Machine-learning estimates, not calculations

Calculations on CoSn(0001) on LaNi2(111) with surrogate r²SCAN+rVV10 yield an interfacial work of separation of 3.38 J m⁻². Calculations on the Pt3Sn(111)–Mg-ended KMgF3(001) interface with surrogate r²SCAN+rVV10 (remark: this method failed a lab check: a work of adhesion's change between two substrates) yield an interfacial work of separation of 0.5 J m⁻². With surrogate r²SCAN+rVV10, we obtain for Au(111) on YPO4(110) (remark: this method failed a lab check: work of separation) an interfacial work of separation of 0.58 J m⁻². Calculations on Mo2GaC(0001) on GeSb2Te4(0001) with surrogate r²SCAN+rVV10 (remark: this method failed a lab check: work of separation) yield an interfacial work of separation of 2.19 J m⁻².